Estimated by a model fitted to DFT

When a Fe atom occupying a Zr site next to a F atom at an interstitial site in monoclinic ZrO2 is calculated with surrogate HSE06 (remark: shallow levels aren't counted), the energy of the 0/-1 transition above the valence band top is 1.29 eV. When Br on O's site next to Si on Hf's site in monoclinic HfO2 is calculated with ML-HSE06 (remark: shallow levels aren't counted), the -1/-2 ionization level above the VBM is 5.63 eV. When a F_O substitution paired with a lanthanum atom occupying a germanium site in quartz-type GeO2 is calculated with surrogate HSE06 (remark: shallow levels aren't counted), the 0/-2 level, VBM-referenced is 5.04 eV. When a Li_i interstitial next to interstitial nitrogen in 3C-SiC is calculated with estimated HSE06 (remark: shallow levels aren't counted), the E(+1/0) − E_VBM is 0.92 eV. When Cl on N's site next to Si on Ga's site in wurtzite GaN is calculated with ML-HSE06 (remark: shallow levels aren't counted), the +3/+1 thermodynamic level (from VBM) is 2.3 eV. We ran estimated HSE06 on the Y_Ga-V_O pair in monoclinic Ga2O3 (remark: shallow levels aren't counted) and found that its +2/0 thermodynamic level (from VBM) is 2.87 eV. We ran ML-estimated HSE06 on C on the N sublattice and As substituting for N on neighbouring sites in wurtzite AlN (P63mc) (remark: shallow levels aren't counted) and found that its transition level above valence band (+4/+3) is 0.09 eV.